Within ML-r2SCAN, Sr2LiZnIn4Ag2 in Cmme, #67 is found to have an imaginary part of the dielectric constant at a wavelength of 633 nm of 14.8. Within ML-r2SCAN+U, Na3Cu3IO8 in R-3m, #166 is found to have a VB1–VB2 splitting in the spin channel of the VBM of 0.024 eV.